A fitted model's guesses for possibly hypothetical materials:

[ML-r2SCAN] ScNi on Si(110), with segregated Pd: interfacial energy per unit area (γ_int) = -0.66 J m-2